Surrogate-model predictions

| formula | theory | remark | work of separation [J/m²] |
|---|---|---|---|
| IrGe4 (10-11) on a FeSi (100) substrate | estimated r²SCAN+rVV10 | this method failed a lab check: work of separation | 2.97 |
| I4/mcm CoSn2(101) on Fm-3m HfB12(110) | estimated r²SCAN+rVV10 | - | 2.57 |
| Bi2In4S9 (001) on a KZnF3 (110) substrate | estimated r²SCAN+rVV10 | - | 0.84 |
| Al (111) on a Nb6C5 (11-1) substrate | estimated r²SCAN+rVV10 | - | 3.11 |
| SiO2 (001) (P4_32_12) on a CaMoO4 (001) substrate | estimated r²SCAN+rVV10 | - | 2.15 |
| V3Sn (100) on a BaPd (010) substrate | estimated r²SCAN+rVV10 | - | 1.5 |
| ZnAl2O4 (110) on a Pb2O3 (100) substrate | estimated r²SCAN+rVV10 | - | 1.31 |
| Pbcn Mo2C(111) on P4/nmm HfSiS(001) | estimated r²SCAN+rVV10 | - | 2 |
| Mo3Ga (110) on an In (110) substrate | estimated r²SCAN+rVV10 | - | 2.97 |
| Pb (100) on a NaBr (100) substrate | estimated r²SCAN+rVV10 | this method failed a lab check: work of separation | 0.27 |
| BP (100) on a ZnF2 (100) substrate | estimated r²SCAN+rVV10 | - | 1.02 |
| Mo3Te4 (01-12) on a Ta2N (10-10) substrate | estimated r²SCAN+rVV10 | - | 1.69 |
| Pm-3m PrHg(111) on P63/mmc Cd(0001) | estimated r²SCAN+rVV10 | - | 1.5 |
| P4/mmm TaRu(101) on I-42d AgAlTe2(101) | estimated r²SCAN+rVV10 | this method failed a lab check: work of separation | 1.94 |
| Co2MnSn (100) on an Ag (111) substrate | estimated r²SCAN+rVV10 | - | 2.82 |
| TiAl (001) on a NaBiO3 (0001) substrate | estimated r²SCAN+rVV10 | this method failed a lab check: work of separation | 7.97 |